Estimates for ideal, clean interfaces

Compound, Method, Remark, Work of separation [J/m^2]
RbLaS2 (0001)/Au2O3 (110) interface, ML-estimated r²SCAN+rVV10, -, 1.32
Mo3Si (111)/TaAs (001) interface, ML-estimated r²SCAN+rVV10, -, 4.98
TmAu (110)/LiBr (100) interface, ML-estimated r²SCAN+rVV10, this method failed a lab check: work of separation, 0.58
NiAl (110)/Pd-terminated delafossite-type PdCoO2 (0001) interface, ML-estimated r²SCAN+rVV10, "this method has passed no lab check, and failed one on pairs that react", 4.85